Estimated by a model fitted to DFT

crystal & symmetry & system & theory & remark & result \\
\hline
ordered Hf0.5Zr0.5O2 & Pc & V_O-F_i pair, ordered alloy phase & ML-predicted DFT-HSE06 & shallow levels aren't counted & charge-state transition level (−1/−3) under the CBM 0.3 eV \\
monoclinic gallium(III) oxide & - & As_O-Mo_Ga pair & ML-estimated DFT-HSE06 & - & binding energy Eb ((As_O–Mo_Ga)^+3 formed from As_O^+1 + Mo_Ga^+2, energy released on pairing) -0.13 eV \\
3C-silicon carbide & F-43m & Al_Si-Zn_Si pair & ML-predicted DFT-HSE06 & shallow levels aren't counted & charge-state transition level (−1/−2) referenced to the VBM 0.9 eV \\
sapphire (aluminum oxide) & - & P_Al-V_O pair & estimated DFT-HSE06 & - & binding energy Eb (neutral defects, energy released on pairing) 1.51 eV \\
zirconium silicate (ZrSiO4) & I4_1/amd & C_O-W_Si pair & surrogate DFT-HSE06 & shallow levels aren't counted & charge-state transition level (−1/−2) referenced to the VBM 5.65 eV \\
alpha-tin monoxide & P4/nmm & In_Sn-Lu_Sn pair & ML-predicted DFT-HSE06 & - & binding energy Eb ((In_Sn–Lu_Sn)^0 formed from In_Sn^-1 + Lu_Sn^-1 + 2 h⁺, energy released on pairing) 0.18 eV \\
wurtzite GaN & P63mc & Lu on Ga's site next to P on N's site & estimated DFT-HSE06 & - & binding energy Eb ((Lu_Ga–P_N)^+1 formed from Lu_Ga^0 + P_N^+1, energy released on pairing) -0.17 eV \\
nickel (Ni) & - & vacancy-mediated F diffusion on the Ni sublattice & surrogate DFT-r2SCAN & - & migration barrier 0.92 eV \\